These calculated values have been blurred a little, so none is exact

approximate HSE06 gives the Cl_C-V_C pair in 4H-SiC (P63mc) (remark: Cl_C–v_C(0) has rearranged away from the named sites; Cl_C–v_C(-1) has rearranged away from the named sites) a location of ε(0/-1) above the valence band edge of 2.94 eV.
approximate HSE06 gives one Mg atom in place of a host Al atom immediately neighbouring the O monovacancy in θ-Al2O3 a binding energy for all-neutral constituents of 3.29 eV.
approximate r2SCAN predicts that Li on interstitial sites in charge state +1 in monoclinic HfO2 has a migration barrier (within the (1 0 0) plane) of 1.31 eV.